Estimated by a model fitted to DFT

1. Cmcm V2B3(010)/P-43n Ag3PO4(100): estimated r2SCAN+rVV10 (remark: this method failed a lab check: work of separation) W_sep 3.18 J m-2
2. R32 Ni3Se2(10-11) on Pnma Ir3Si4(100): estimated r2SCAN+rVV10 W_sep 1.79 J m-2
3. P63/mmc Cd(0001) on Fm-3m Al(110): estimated r2SCAN+rVV10 W_sep 1.16 J m-2
4. Pnma NiGe(001)/Fm-3m BaO(100): estimated r2SCAN+rVV10 (remark: this method failed a lab check: work of separation) W_sep 0.99 J m-2
5. P63/mmc Ti3SiC2(0001) on Fm-3m TiN(100): estimated r2SCAN+rVV10 W_sep 2.99 J m-2
6. Fm-3m Ir2P(111)/P2_12_12 Pd7Se4(110): estimated r2SCAN+rVV10 W_sep 2.77 J m-2
7. C2/c Li3TaO4(001)/Fd-3m MgAl2O4(100): estimated r2SCAN+rVV10 W_sep 1.6 J m-2
8. Cmcm CaAg(010)/P6_3mc BeO(0001)A: estimated r2SCAN+rVV10 (remark: this method failed a lab check: work of separation) W_sep 1.42 J m-2
9. Fm-3m Cu(100) on I4/mcm Pt3Ge(211): estimated r2SCAN+rVV10 W_sep 3.36 J m-2
10. Im-3m W(110)/P6_3/mmc NiSb(10-10): estimated r2SCAN+rVV10 W_sep 2.87 J m-2
11. Cmmm Ta5B6(010)/Pnnm Pd2B(010): estimated r2SCAN+rVV10 W_sep 3.19 J m-2
12. Pnnm PtGe2(010)/Im-3m Ta(100): estimated r2SCAN+rVV10 W_sep 3.77 J m-2
13. Cmce Ga(001)/Fm-3m Pt(111): estimated r2SCAN+rVV10 W_sep 3.68 J m-2
14. Fm-3m Pt(111)/Im-3m Fe(100): estimated r2SCAN+rVV10 W_sep 4.96 J m-2
15. Pm-3m LaSn3(110)/Fd-3m PrPt2(111): estimated r2SCAN+rVV10 W_sep 2.67 J m-2
16. R-3m CsICl2(11-20)/P6_3mc GaN(10-10): estimated r2SCAN+rVV10 W_sep 0.41 J m-2